A fitted model's guesses for materials that may not exist:

[ML-HSE06] BaZn2P2O8 in P21/c, #14, N substitutional on O (remark: further charges may be stable): transition level above valence band (+1/0) = 0.91 eV
[ML-r2SCAN+rVV10 with HSE06 band edges] AgSrSb in P2/m, #10, Ag self-interstitial (remark: further charges may be stable): transition level above valence band (+1/0) = 0.28 eV
[ML-r2SCAN+rVV10 with HSE06 band edges] GaSe in P63/mmc, F on Se's site (remark: further charges may be stable): transition level above valence band (+1/0) = 0.73 eV
[ML-HSE06] Li4P2S6 in P-3m1, #164, Cl substitutional on S (remark: further charges may be stable): transition level above valence band (+1/0) = 1.86 eV
[ML-r2SCAN with HSE06 band edges] Mg2NH in I41/amd, #141, antisite N on the H sublattice (remark: further charges may be stable): transition level above valence band (+1/0) = 0.47 eV
[ML-r2SCAN with HSE06 band edges] Sr2BaO3 in Immm, #71, K substitutional on Ba (remark: further charges may be stable): transition level above valence band (+1/0) = 0.13 eV
[ML-HSE06] FeP4 in P21/c, #14, C substitutional on P (remark: further charges may be stable): transition level above valence band (+1/0) = 0.44 eV
[ML-r2SCAN with HSE06 band edges] Er4Si2O7S3 in I41/amd, Si on S's site (remark: further charges may be stable; 4f levels left out): transition level above valence band (+1/0) = 2.39 eV
[ML-HSE06] BeMg2S3 in Cmc21, #36, antisite S on the Be sublattice (remark: further charges may be stable): transition level above valence band (+1/0) = 1.16 eV
[ML-r2SCAN with HSE06 band edges] V2Al7Nb7GeO34 in Cmcm, #63, H at an interstitial site (remark: further charges may be stable): transition level above valence band (+1/0) = 2.25 eV
[ML-HSE06] SiO2 in I41/amd, #141, O self-interstitial (remark: further charges may be stable): transition level above valence band (+1/0) = 1.03 eV
[ML-r2SCAN with HSE06 band edges] MoSrO4 in I41/a, #88, B substitutional on O (remark: further charges may be stable): transition level above valence band (+1/0) = 3.53 eV
[ML-r2SCAN with HSE06 band edges] Y2O3 in Pnma, #62, N substitutional on O (remark: further charges may be stable): transition level above valence band (+1/0) = 1.80 eV
[ML-DD-RSH-CAM] HgSnThLi2S7 in Pmn21, #31, Li-site vacancy (remark: further charges may be stable): transition level above valence band (+1/0) = 0.62 eV
[ML-HSE06] MgRb4As2 in R-3m, #166, antisite As on the Mg sublattice (remark: further charges may be stable): transition level above valence band (+1/0) = 0.60 eV
[ML-r2SCAN with HSE06 band edges] BaSi7P10 in P1, #1, Si self-interstitial (remark: further charges may be stable): transition level above valence band (+1/0) = 1.35 eV